# Machine-learning estimates for real and hypothetical materials (not simulated directly)

| crystal | symmetry | case | theory | remark | result |
|---|---|---|---|---|---|
| lanthanum metaborate | P4/mbm | - | ML-r2SCAN | - | highest infrared-active longitudinal optical mode frequency 1492 cm-1 |
| LaRh<sub>3</sub>Ti<sub>4</sub> | R-3m | - | ML-r2SCAN | - | T<sub>D</sub> 288 K |
| IrPd<sub>3</sub>B | Imma | - | ML-r2SCAN | - | minimum plasma energy ħω_p 4.07 eV |
| FeNiSiAu | I-4m2 | - | ML-r2SCAN | - | 650 nm reflectance 58.2 % |
| Cd5In2Au | I4/mcm | - | ML-r2SCAN | - | electronic density of states at the Fermi level N(E<sub>F</sub>) 0.328 per eV per atom |
| TaLi<sub>2</sub>AsO<sub>6</sub> | R3 | - | ML-r2SCAN | - | magnitude of d<sub>h</sub> 1.64 pC/N |
| La2ZrSnO7 | P21 | - | ML-r2SCAN | - | volume 14.1 A^3/atom |
| Mg3Zn6TeO12 | Cm | - | ML-r2SCAN | - | absolute infrared intensity of the most intense band 1393 km/mol |
| Zr7TiRh8Br48 | P2 | - | ML-r2SCAN+U+rVV10 shifted to the HSE06 gap | - | Δn(λ → ∞) 0.124 |
| Ti<sub>2</sub>O<sub>9</sub>N<sub>2</sub> | C2/m | - | ML-r2SCAN | - | density of states effective mass for electrons 8.0 m_e |
| GaCu<sub>2</sub>AsO<sub>6</sub> | R3 | - | ML-r2SCAN | - | estimated bandgap volume deformation potential α<sub>V</sub> 0.55 eV |
| Ga4Cu4B2Te8S3 | I-4 | at 300 K | ML-r2SCAN+rVV10 | - | percentage contribution of tunneling to thermal conductivity 2.6 |
| gadolinium oxytelluride | I4/mmm | - | ML-r2SCAN shifted to the HSE06 gap | - | static index of refraction (electronic only) 2.55 |
| TaCa<sub>3</sub>NaO<sub>6</sub> | R-3c | - | ML-r2SCAN | - | compressional wave velocity 6.16 km/s |
| Co<sub>2</sub>NbScN<sub>2</sub> | P1 | - | ML-r2SCAN | probably metallic, and in good metals electrons carry most of the heat | minimum lattice thermal conductivity 1.67 W/(m·K) |
| ZrTaP<sub>3</sub>O<sub>12</sub> | R3c | absolute temperature 300 K | ML-r2SCAN | - | lattice thermal conductivity at a crystallite size of 100 nm 1.15 W/(m·K) |
| Fm-3m PbSe(100) on P63/mmc WS2(0001) | - | - | ML-r2SCAN+rVV10 | - | interfacial dipole -0.10 eV |
| Ca<sub>2</sub>SeS | R-3m | - | ML-GW (G0W0@r2SCAN) | - | estimated smallest direct band-gap energy E<sub>g</sub>,dir 4.91 eV |
| Zn<sub>2</sub>HgMg<sub>2</sub>S<sub>5</sub> | I-4m2 | - | ML-DD-r2SCANH with spin-orbit coupling | - | energy by which the lowest direct gap exceeds the band gap with the DD-r2SCANH functional 0.000 eV |
| Ti<sub>3</sub>CO<sub>4</sub> | C2/c | - | ML-r2SCAN | - | net magnetic moment μ 0.000 μB per atom |
| Ni<sub>4</sub>HfLa<sub>3</sub> | Pmm2 | - | ML-r2SCAN | - | elastic stiffness constant C<sub>12</sub> 56 GPa |
| Ta<sub>12</sub>Mn<sub>5</sub>Co<sub>5</sub>Si<sub>12</sub>Pd<sub>2</sub> | C2/m | - | ML-r2SCAN+rVV10 | - | bulk resistivity times mean free path along the axis where the product is largest 52 ×10⁻¹⁶ Ω m² |
| H12C11SN6 | C2/c | - | ML-r2SCAN+rVV10 | - | E 14.3 GPa |
| Au<sub>8</sub>La<sub>3</sub> | C2/m | - | ML-r2SCAN | - | LSPR quality factor −ε′/ε″ (λ = 633 nm) 0.37 |
| chalcopyrite ZnSiSb<sub>2</sub> | - | - | ML-r2SCAN+rVV10 | - | transverse acoustic velocity 2.61 km/s |
| BaMn2O6 | P3 | - | ML-r2SCAN | - | absolute DOS spin polarization at E<sub>F</sub> 100.0 % |
| MoCaSrO<sub>4</sub> | I4mm | - | ML-r2SCAN | - | elastic stiffness constant C<sub>12</sub> 64 GPa |
| SnTiRu<sub>2</sub> | Fm-3m | Sb at the Sn position | ML-r2SCAN with HSE06 band edges | further charges may be stable | E<sub>CBM</sub> - E(0/+) 0.03 eV |
| WNiLa<sub>3</sub>O<sub>6</sub>S<sub>3</sub> | P6<sub>3</sub>/m | - | ML-r2SCAN | - | Curie–Weiss temperature -42 K |
| Li2AgZnS2 | Ibam | - | ML-r2SCAN shifted to the HSE06 gap | - | photon energy hν at the 1 per micron onset of direct absorption 2.23 eV |
| Hf4Bi4Te9S9 | P4/mmm | - | ML-r2SCAN+rVV10 | - | volume 27.5 A^3/atom |
| AlTlMgTe<sub>4</sub> | I-4 | - | ML-r2SCAN | - | energy of the next conduction band above the lowest one 1.49 eV |